Machine-learning estimates, not calculations

We ran ML-estimated hybrid DFT (HSE06) on the oxygen–beryllium complex (O(i)–Be(i)) in monoclinic HfO2 and found that its binding energy Eb (EF = Ev + Eg/2, > 0 is attractive) is 1.69 eV.

When the fluorine–fluorine complex (F(i)–F(O)) in β-Ga2O3 is calculated with ML-predicted hybrid DFT (HSE06), the binding energy Eb (F(O) (q = +1) + F(i) (q = 0) -> (F(O)-F(i)) (q = +1), > 0 is attractive) is 0.3 eV.

We ran ML-predicted hybrid DFT (HSE06) on the silicon–indium complex (Si(Ge)–In(Ge)) in diamond-cubic Ge in Fd-3m and found that its binding energy Eb (In(Ge) (q = -1) + Si(Ge) (q = 0) -> (In(Ge)-Si(Ge)) (q = -1), > 0 is attractive) is 0 eV.

When the vacancy–phosphorus complex (V(O)–P(Cu)) in cubic copper oxide Cu2O in Pn-3m is calculated with surrogate hybrid DFT (HSE06), the binding energy Eb (P(Cu) (q = 0) + V(O) (q = 0) -> (P(Cu)-V(O)) (q = 0), > 0 is attractive) is 0.15 eV.

We ran ML-estimated hybrid DFT (HSE06) on the fluorine–yttrium complex (F(i)–Y(In)) in monoclinic indium gallium zinc oxide InGaZnO4 in P2/m (ordered alloy structure) and found that its binding energy Eb (Y(In) (q = 0) + F(i) (q = 0) -> (Y(In)-F(i)) (q = 0), > 0 is attractive) is 0.52 eV.

We ran surrogate hybrid DFT (HSE06) on the phosphorus–potassium complex (P(Sn)–K(Sn)) in alpha-SnO and found that its binding energy Eb (neutral pair from neutral constituents, > 0 is attractive) is 1.31 eV.

We ran surrogate hybrid DFT (HSE06) on the hydrogen–strontium complex (H(i)–Sr(Si)) in 3C-SiC and found that its binding energy Eb (Sr(Si) (q = -1) + H(i) (q = +1) -> (Sr(Si)-H(i)) (q = 0), > 0 is attractive) is 2.15 eV.

When the antimony–arsenic complex (Sb(Si)–As(O)) in alpha-quartz SiO2 is calculated with ML-estimated hybrid DFT (HSE06), the binding energy Eb (As(O) (q = +1) + Sb(Si) (q = +1) -> (As(O)-Sb(Si)) (q = +2), > 0 is attractive) is 0.16 eV.